Surrogate-model predictions

[ML-estimated r2SCAN+rVV10] hexagonal SrPd5(0001)/orthorhombic Si2N2O(110) (remark: this method failed a lab check: work of separation): W_sep = 2.1 J/m^2
[ML-estimated r2SCAN+rVV10] P-3m1 Sb2Te(0001) on Pnma BaBr2(001) (remark: this method failed a lab check: work of separation): W_sep = 0.24 J/m^2
[ML-estimated r2SCAN+rVV10] hexagonal Nb2AlC(0001)/cubic Co2MnSi(111): W_sep = 5.05 J/m^2
[ML-estimated r2SCAN+rVV10] Sr(111) on BaF2(110) (fluorite structure) (remark: this method failed a lab check: a work of adhesion's change between two substrates): W_sep = 0.49 J/m^2
[ML-estimated r2SCAN+rVV10] rhombohedral NiS(11-20)/α-Ti3AlC2(0001): W_sep = 4.08 J/m^2
[ML-estimated r2SCAN+rVV10] cubic KBr(110)/cubic SrTiO3(110): W_sep = 0.62 J/m^2
[ML-estimated r2SCAN+rVV10] antifluorite-type Na2O(110) with a V(110) overlayer (remark: this method failed a lab check: a work of adhesion's change between two substrates): W_sep = 1.77 J/m^2
[ML-estimated r2SCAN+rVV10] cubic FeS2(100)/tetragonal Cu2CdSnS4(001): W_sep = 0.84 J/m^2
[ML-estimated r2SCAN+rVV10] hexagonal TaB2(10-11)/cubic VH2(111): W_sep = 2.58 J/m^2
[ML-estimated r2SCAN+rVV10] fcc Pt(100)/orthorhombic OsP2(101) (remark: this method failed a lab check: work of separation): W_sep = 3.73 J/m^2
[ML-estimated r2SCAN+rVV10] I41/amd CaCrO4(100) on Pmn21 Ag3PS4(010): W_sep = 0.56 J/m^2
[ML-estimated r2SCAN+rVV10] fcc Pt(100)/TaN(11-20) (P-62m): W_sep = 2.65 J/m^2